Estimated by a model fitted to DFT

ML-estimated r2SCAN+rVV10 predicts that Pnma PdGe(101) on P63/m Nb3Se4(11-20) has a work of separation of 1.27 J/m².
ML-estimated r2SCAN+rVV10 gives ZnO (10-10) grown on Rb<sub>2</sub>S (111) a work of separation of 0.63 J/m².